ML estimates for known or invented materials (not simulated directly)

Crystal & Symmetry & Case & Theory & Remark & Result \\
\hline
ScNbN2 & P4/mmm & (212) slab & ML-r²SCAN & - & hydrogen adsorption energy calculated with the r²SCAN functional -0.30 eV \\
NaSrAs & Pnma & - & ML-r²SCAN & - & high-frequency dielectric constant ε∞ (r2SCAN) 7.10 \\
Bi3Cd2Br4 & P3 & - & ML-HSE06 & - & estimated electronic band gap 0.86 eV \\
amorphous P15In85 & - & - & ML-r2SCAN+rVV10 & a learned potential made the glass & formation energy per atom 0.00 eV/atom \\
Rb2Se(110) on a Ca4As2O(001) substrate & - & - & ML-r2SCAN+rVV10 & this method failed a lab check & work of interfacial separation 0.57 J m-2 \\
amorphous Al0.38Si0.33Y0.29O1.67 & - & - & ML-r²SCAN & a learned potential made the glass & formation energy per atom -3.27 eV/atom \\
Nb2VGa6PdPt2 & Cm & - & ML-r²SCAN & without LO-TO splitting & highest-frequency Γ mode without LO–TO splitting 275 cm^-1 \\
MoOs & Pmma & (001) slab & ML-r²SCAN & - & oxygen adsorption energy calculated with the r²SCAN functional -1.20 eV \\
SrPd6Ag6 & Immm & - & ML-r²SCAN & - & Drude plasma energy ħΩ_p 4.48 eV \\
β-In0.25Ga1.75O3/β-In0.5Ga1.5O3 on β-Ga2O3(001) & - & - & an ML model of a dielectric-dependent hybrid with spin–orbit coupling & this method failed a lab check & VBO (first layer − the second layer) -0.12 eV \\
Ag2Nb3S6 & Cmc21 & - & ML-r2SCAN, quasi-harmonic to first order & - & αV/3 at 300 K (r2SCAN) 11.4 10⁻⁶/K \\
BeCN2 & P-1 & - & ML-r²SCAN & - & ΔEf -0.48 eV/atom \\
ZrScGeC & P63mc & (20-21) slab & ML-r²SCAN & - & surface energy σ 1.68 J m-2 \\
TaZnGa2 & Cmmm & Ga vacancy hopping, path: the easiest & ML-r2SCAN on a learned potential's paths & - & migration energy barrier 0.74 eV \\
AuGa4Sb & C2/m & - & ML-r²SCAN & - & Drude plasma energy ħΩ_p 5.73 eV \\
amorphous As0.18Sb0.74B0.03S0.05 & - & - & ML-r2SCAN with HSE06's shift & a learned potential made the glass; this method failed a lab check & estimated Tauc gap 0.28 eV \\
La2Ge3PbI6F40 & P-1 & - & ML-r2SCAN and r2SCAN+rVV10 & - & optical dielectric constant 2.50 \\
amorphous Zn92Ti8 oxide & - & - & ML-r²SCAN & a learned potential made the glass & static k value 13.4 \\
K3La3GeTe3S5 & R3m & F_S & ML-r2SCAN+rVV10 with HSE06 band edges & further charges may be stable & (+/0) thermodynamic transition level above the valence band edge 1.11 eV \\
amorphous silicon strontium magnesium oxynitride (Sr/(Si+Sr+Mg) = 0.08, Mg/(Si+Sr+Mg) = 0.05, N/(N+O) = 0.14) & - & - & an ML model of a learned potential & - & mass density 2.58 g cm⁻³ \\
Sr4ScTaO8 & C2 & (31-1) slab, from the bulk band edges & ML-r2SCAN+U & - & ionisation energy 4.75 eV \\
YMnIn5 & P4/mmm & - & ML-r²SCAN & - & Drude plasma energy ħΩ_p 4.15 eV \\
OsAl gate electrode on Al2O3 & - & - & ML-r²SCAN & a learned potential made the glass; this method failed a lab check & effective work function 3.94 eV \\
Ta3Ru4Co5Ge4 & R3m & - & ML-r²SCAN & - & shear modulus 98 GPa \\
amorphous SiO2/HfO2 gate stack with 50% Dy–50% Mo oxide dipole layer & - & - & ML-r²SCAN & a learned potential made the glass; this method failed a lab check; the HfO2 is largely crystalline & threshold voltage shift ΔVth -0.237 V \\
K4CuAgAs2 & C2/m & at 300 K & ML-r2SCAN+rVV10 & - & lattice thermal conductivity κ_pure of isotopically pure material 1.28 W m-1 K-1 \\
amorphous Se42Nb33Ti25 oxide & - & - & ML-r2SCAN with HSE06's shift & a learned potential made the glass; this method failed a lab check & estimated Tauc gap 3.98 eV \\
AlSb/Al0.5625Ga0.4375Sb interface, coherently strained to (001)-oriented InP & - & - & ML-HSE06 with spin–orbit coupling & this method failed a lab check & CBO (second layer − the first layer) 0.05 eV \\
SrSn0.5Ti0.5O3/LaGa0.25Sc0.75O3 interface, coherently strained to (001)-oriented BaHf0.25Ti0.75O3 & - & - & an ML model of a dielectric-dependent hybrid with spin–orbit coupling & this method failed a lab check & CBO (second layer − the first layer) 1.55 eV \\
Mg3(BO3)2 & Pnnm & B_i, at the chemical potential limit most favorable to the defect & ML-r2SCAN with HSE06 band edges & further charges may be stable & defect formation energy with EF halfway between the VBM and CBM 4.63 eV \\
CrPd2Pt2 & P21/c & - & ML-r²SCAN & - & ΔEf -0.20 eV/atom \\
ZrTe2(0001) on a Cu2ZnSnS4(100) substrate & - & - & ML-r2SCAN+rVV10 with HSE06 band edges & this method failed a lab check & Schottky barrier Φn 0.27 eV \\